C10H10As2In6O2Zn in P21/m; ML-r²SCAN+rVV10; electron effective mass 0.54 m_e
Sr0.5Pb0.5Hf0.25Ti0.75O3/CaSnO3 on BiAl0.25Sc0.75O3(001); an ML model of a dielectric-dependent hybrid+SOC (remark: this method failed a lab check); electron barrier from the first layer into the second 0.53 eV
NaBiSeS in R3m; ML-r²SCAN+rVV10; hole mass 1.14 m_e
Zr in P63/mmc, dilute Fe solute; ML-r²SCAN; heat of solution from its element 1.05 eV
Ca5La4Be8Se13S6 in P-4m2; ML-r²SCAN+rVV10; formation energy -1.72 eV/atom
Eu2Mn4NbFeO19 in I-4m2, (105) facet; an ML model of the study of adsorption in HSE06 (starting from r²SCAN's structures); adsorption energy of S by HSE06 0.33 eV
Bi(0001) on YF3(001) (β-YF3 structure); ML-r²SCAN+rVV10 with HSE06 band edges; electron barrier 4.44 eV
LaAl3C3 in P63mc; ML-DD-r²SCANH with spin-orbit coupling; predicted band gap 0.72 eV
AuCu/In2AsP(110); ML-r²SCAN; interface energy 0.63 J/m²
Pm-3m MgAu(111)/P42/mnm MnO2(101) interface; ML-r²SCAN+rVV10 (remark: this method failed a lab check); work of separation 2.71 J/m²
amorphous GeAsTeSe (atomic ratio Ge:As:Te:Se = 13:59:26:2); ML-r²SCAN+D3 (remark: a learned potential made the glass); predicted gap without tail states 1.16 eV
Nd3InS6 in R-3; ML-r²SCAN+rVV10; mean lattice thermal conductivity with one isotope of each element at 300 K by the Boltzmann equation in r2SCAN 3.11 W/(m K)
In0.3125Ga0.6875As0.75Sb0.25/InP on InP(001); ML-HSE06+SOC (remark: this method failed a lab check); hole barrier from the first layer into the second 0.71 eV
Rb2MgCd3Ga2Se8 in Pmm2, Rb–Cd antisite pair, charge: 0; ML-r²SCAN; energy to exchange two nearby atoms 1.77 eV
ZnCdHg4Te3Se3 in P-1, Cu on Hg's site; an ML model of the study of a defect (r²SCAN+rVV10, against HSE06's band edges, with one trapped carrier's self-interaction removed) (remark: further charges may be stable); defect's formation energy in mid-gap, under the growth that favours it 0.34 eV
CuAl4Sb3Te2 in I-4m2, neutral copper vacancy defect, Cu-rich growth conditions; ML-r²SCAN+rVV10; formation energy 0.45 eV
C13H17N3O in P21, (110) surface; ML-r²SCAN+rVV10; ionization potential 5.24 eV
P63/mmc Hf(0001)/P4/nmm NiClF(001) interface; ML-r²SCAN+rVV10 (remark: this method failed a lab check); work of separation 1.61 J/m²
amorphous Ge–Sr–Al–Si–O (14.2 at.% Ge, 14.2 at.% Sr, 8.7 at.% Al, 2.4 at.% Si and 60.5 at.% O); ML-r²SCAN+rVV10 (remark: a learned potential made the glass); formation energy -2.70 eV/atom
NaZn2GaTe4 in I-4, neutral gallium vacancy defect, Ga-rich growth conditions; ML-r²SCAN; formation energy 2.85 eV
amorphous Al–Mg–Si–O (29.3 at.% Al, 7.3 at.% Mg, 4.1 at.% Si and 59.3 at.% O); ML-r²SCAN (remark: a learned potential made the glass); formation energy -3.06 eV/atom
cadmium metavanadate in C2/m, molybdenum-for-vanadium substitution; ML-HSE06 (remark: further charges may be stable); transition level above valence band (+1/0) 2.80 eV
Sm3FeGaS7 in R3c; ML-HSE06 (remark: 4f levels left out); predicted band gap 2.51 eV
Li4CO4 in P-1; ML-r²SCAN; electronic permittivity by r2SCAN 2.41
BiBrCl4 in C2/c; ML-r²SCAN+rVV10; formation energy -0.80 eV/atom
a-YO0.91N0.39 gate dielectric on ML WS2; ML-r²SCAN with hybrid band edges (remark: a learned potential made the glass; this method failed a lab check); electron barrier 2.34 eV
K5Na15Sn4N12 in P1; ML-r²SCAN+rVV10; predicted band gap 0.94 eV
thortveitite-structured Y2Si2O7(110) with a Sr(001) overlayer; ML-r²SCAN+rVV10 with HSE06 band edges; electron barrier 1.12 eV
Cd4Se3S in Pmm2; ML-r²SCAN+rVV10; mean lattice thermal conductivity with one isotope of each element at 300 K by the Boltzmann equation in r2SCAN 5.9 W/(m K)
NiIn5Se4S4 in Cmm2; ML-r²SCAN; electronic permittivity by r2SCAN 6.75
Ni5Pd3 in Cmmm; ML-r²SCAN; shear modulus 74 GPa
Au4Zn in R-3m, (0001) facet; an ML model of the study of adsorption in HSE06 (starting from r²SCAN's structures); adsorption energy of H by HSE06 0.27 eV